README: all listed values are machine-learned estimates of what the stated method would give and should not be cited as calculations or measurements. Some random noise has been added.

Going by ML-predicted HSE06, the defect-pair binding energy for a single niobium adatom next to one nickel atom in place of a host Mo atom in MoSe<sub>2</sub> monolayer (remark: all defects neutral) should be about 4.3 eV.
At the ML-predicted r2SCAN level, the interface segregation energy for antimony occupying one Si site at the interface between YZn and Si(100) (remark: an idealized interface) is -1.38 eV.
In this work, the binding energy of the complex (neutral pair from neutral constituents, positive = bound) for an indium-on-gallium substitution next to an oxygen interstitial in beta-gallium sesquioxide at the ML-predicted HSE06 level is about 0.01 eV.
If you need the relaxed separation work (lower of the values for leaving the impurity on the film or on the substrate) for a film of Cr(110) on La<sub>2</sub>O<sub>3</sub>(0001) with oxygen at a dose of 2.8e14 cm^-2 at the interface (remark: not checked against measurements), ML-predicted r2SCAN gives 1.74 J m⁻².
The predicted interfacial segregation energy for an interstitial gold atom at the ScNi (relaxed from COD 1523178)/Si(100) interface (remark: an idealized interface), using ML-predicted r2SCAN, is -2.96 eV.
The segregation energy (energy change on moving the dopant from inside the semiconductor to its most stable interface site) obtained with ML-predicted r2SCAN for Ti<sub>3</sub>Pt<sub>5</sub> (relaxed from COD 1522192) on Si(111) with the Ti_i defect at the interface (remark: an idealized interface) is -1.9 eV.
Density functional theory with ML-predicted r2SCAN puts the best-site segregation energy (interface minus semiconductor interior) for interstitial manganese at the PtSi/SiGe(110) interface (remark: an idealized interface) at -1.68 eV.
What does ML-predicted r2SCAN give for the interfacial work of separation of Ti(0001) bonded to VSi-terminated V<sub>3</sub>Si(001) with aluminum at a coverage of 0.13 ML in between (remark: not checked against measurements)? about 3.9 J m⁻².
For a system consisting of the Ir(001)/Ta<sub>3</sub>N<sub>5</sub>(011) interface with chlorine at a coverage of 0.25 ML (remark: this method failed its lab check), the ML-predicted r²SCAN+rVV10 work of adhesion (energy per area to part the interface into relaxed surfaces, leaving the impurity where the energy is lower) is 1.0 J m⁻².
We report the ML-predicted r²SCAN+rVV10 relaxed film-substrate work of separation for a layer of Al(111) on a substrate of TiSi-terminated Ti<sub>5</sub>Si<sub>3</sub>(0001) with an amount of manganese equivalent to 0.43 ML sandwiched between them (remark: this method has passed no lab check, and failed one on pairs that react) as 3.2 J m⁻².
Applied to a pair made of an Au interstitial defect and C incorporated on the Zr sublattice (Auᵢ–C(Zr)) in zircon (ZrSiO₄), ML-predicted HSE06 gives the E_b (neutral pair from neutral constituents, energy cost of separating the pair) as 3.2 eV.
Property: complex binding energy (neutral pair from neutral constituents, isolated defects minus complex); system: S incorporated on the O sublattice paired with Be incorporated on the La sublattice in A-lanthanum oxide; ML-predicted HSE06 value: 0.7 eV.
With ML-predicted HSE06, the trap binding energy (last interstitial only, all species neutral, positive if trapped) for the defect in diamond-cubic germanium made by adding an extra tantalum atom between lattice sites to a vacant site bordered by four Be in substitutional positions is about 2.8 eV.
Within ML-predicted r2SCAN, the relaxed work of adhesion for the Ir(111)/Pt-terminated PtCoO<sub>2</sub>(0001) interface with 2.1 atoms/nm² of sulfur (remark: not checked against measurements) comes to about 3.61 J m⁻².
The ML-predicted r2SCAN segregation energy (best interface site versus semiconductor bulk, negative values favour pile-up) for beryllium on the Si sublattice at the buried interface of LaPd<sub>3</sub>-covered Si(100) (remark: an idealized interface) is -1.90 eV.
